Estimates for ideal, clean interfaces

Formula, Functional, Remark, Ideal work of separation [J/m^2]
Pnna BiNbO4(010) on P-3m1 SnSe2(0001), estimated r²SCAN+rVV10, -, 0.23
hexagonal BaAg5(0001)/tetragonal CoPt(001) stack, estimated r²SCAN+rVV10, -, 2.62
Hf(0001) deposited on HfSiO4(101), estimated r²SCAN+rVV10, this method failed a lab check: a work of adhesion's change between two substrates, 1.97
Pnma CaZrO3(010) on Cmcm BaZnOS(010), estimated r²SCAN+rVV10, -, 0.66
trigonal SiTe2(10-10)/rhombohedral PtTe(0001) stack, estimated r²SCAN+rVV10, -, 0.33
Pm-3m HfRu(100) on I41/amd WB(001), estimated r²SCAN+rVV10, -, 5.6
C2/m CuAl(001) on Pnnm CuSe2(010), estimated r²SCAN+rVV10, -, 1.56
Pm-3m CsPbCl3(110) on P21/m Bi2In4S9(100), estimated r²SCAN+rVV10, -, 0.26
tetragonal Y2BiO2(103)/tetragonal Nb3Si(100) stack, estimated r²SCAN+rVV10, -, 1.94
La(111) on MoSi2(101) (molybdenum disilicide structure), estimated r²SCAN+rVV10, "this method has passed no lab check, and failed one on pairs that react", 3.15
tetragonal Ti2N(110)/tetragonal Ti5Si4(100) stack, estimated r²SCAN+rVV10, -, 3.85
Pm-3n Nb3Au(111) on Fd-3m C(100), estimated r²SCAN+rVV10, this method failed a lab check: work of separation, 6.03